# ML estimates for materials that may not exist

formula	space group	case	functional	remark	result
Gd3Y13O23	P1, no. 1	neutral vacancy on the O sublattice (VO), O-rich	ML-r2SCAN	-	E_f 6.81 eV
Ta2AlSi2	P4/mbm	(201) surface	ML-r2SCAN	-	electron work function 4.47 eV
C8Br5Cl3N2O	R-3	-	ML-r2SCAN+rVV10	-	formation energy from the elements 0.03 eV atom⁻¹
cobalt-iron-boron-phosphorus glass (41 at.% Co, 35 at.% Fe, 9 at.% B and 15 at.% P)	-	-	ML-r2SCAN	a learned potential made the glass	volumetric mass density 7.58 g cm⁻³
Mg2Y on Ge(111)	-	-	ML-r2SCAN with HSE06 band edges	this method failed a lab check	ΦBn 0.41 eV
Ge4TeS3	R3m, no. 160	neutral vacancy on the Ge sublattice (VGe), Ge-rich	ML-r2SCAN+rVV10	-	E_f -0.19 eV
Sr7Al2Ru3WO19	I4/mmm, no. 139	-	ML-r2SCAN	-	formation energy from the elements -2.65 eV atom⁻¹
BaSrRuO4	I4mm	(110) surface	ML-r2SCAN	-	electron work function 3.75 eV
K3Mg2CoF9	P-3m1, no. 164	-	ML-r2SCAN+U+rVV10	-	me* 48 m_e
Ti3PbO8	P-4m2, no. 115	-	ML-r2SCAN	-	me* 0.71 m_e
Ti4Al	P21/m, no. 11	migration of the Al vacancy, path: the easiest	ML-r2SCAN on a learned potential's paths	-	migration energy 1.31 eV
film of cubic GeTe(100) on NaInSe2(01-12), coincidence cell 2	-	-	ML-r2SCAN+rVV10	this method failed a lab check	ideal work of separation (W_sep) 0.36 J m-2
amorphous Fe77B13Al10	-	-	ML-r2SCAN	a learned potential made the glass; the modulus is about 15% above a fully relaxed glass's	elastic modulus (E) 154 GPa
amorphous N33Zr30Y30Sn7 oxide	-	-	ML-r2SCAN	a learned potential made the glass	DC dielectric constant 17.3
RbSi	I41/acd, no. 142	-	ML-r2SCAN	-	me* 0.68 m_e
TlNbO(P2O7)	P21/c, no. 14	-	ML-r2SCAN	-	bulk modulus K 35.6 GPa